Estimated by a model fitted to DFT

Task: estimate the ML-r²SCAN+rVV10 result for rhombohedral IrF3(10-11) covered by tetragonal V5Si3(100) (remark: this method failed a lab check: work of separation).
Answer: work of separation 4.52 J/m²

Task: estimate the ML-r²SCAN+rVV10 result for P42/mnm MgSb2O6(100) on I4/mmm Ca4Sb2O(001).
Answer: work of separation 1.23 J/m²

Q: What does ML-r²SCAN+rVV10 give for Pm-3m HoRh(111) on I41/amd Sn(110)?
A: The work of separation is 2.95 J/m².

Task: estimate the ML-r²SCAN+rVV10 result for orthorhombic ZrGe(110) covered by hexagonal Co(10-11).
Answer: work of separation 3.01 J/m²

Task: estimate the ML-r²SCAN+rVV10 result for tetragonal HfSiO4(100) covered by cubic LiGa(110) (remark: this method failed a lab check: work of separation).
Answer: work of separation 1.12 J/m²

Q: What does ML-r²SCAN+rVV10 give for tetragonal CuInSe2(110) covered by cubic V3Ge(110) (remark: this method failed a lab check: work of separation)?
A: The work of separation is 2.84 J/m².

Q: What does ML-r²SCAN+rVV10 give for tetragonal Ti5Te4(110) covered by cubic Bi2Ir2O7(100)?
A: The work of separation is 1.58 J/m².

Q: What does ML-r²SCAN+rVV10 give for cubic InSb(110) covered by cubic MgSe(100)?
A: The work of separation is 0.25 J/m².

Q: What does ML-r²SCAN+rVV10 give for cubic PbSe(111) covered by hexagonal ZrTe(11-20) (remark: this method failed a lab check: work of separation)?
A: The work of separation is 1.08 J/m².

Q: What does ML-r²SCAN+rVV10 give for Pd(111) on CaTiO3(001) (orthorhombic perovskite structure) (remark: this method failed a lab check: a work of adhesion's change between two substrates)?
A: The work of separation is 1.18 J/m².

Task: estimate the ML-r²SCAN+rVV10 result for triclinic HfZrO4(001) [baddeleyite (001)] covered by cubic TlCl(110).
Answer: work of separation 0.66 J/m²

Task: estimate the ML-r²SCAN+rVV10 result for orthorhombic Sr2GeSe4(010) covered by cubic InTe(110) (remark: this method failed a lab check: work of separation).
Answer: work of separation 0.52 J/m²

Task: estimate the ML-r²SCAN+rVV10 result for rhombohedral RbTmO2(10-11) covered by orthorhombic Ru4Si3(001) (remark: this method failed a lab check: work of separation).
Answer: work of separation 0.84 J/m²

Task: estimate the ML-r²SCAN+rVV10 result for the ZnF2(100)–Au(001) interface (remark: this method has passed no lab check, and failed one on pairs that react).
Answer: work of separation 0.42 J/m²

Task: estimate the ML-r²SCAN+rVV10 result for hexagonal LiPd(10-10) covered by tetragonal Pd4Se(110).
Answer: work of separation 2.88 J/m²

Task: estimate the ML-r²SCAN+rVV10 result for orthorhombic Pd7Se4(010) covered by hexagonal ScB2(11-20).
Answer: work of separation 3.94 J/m²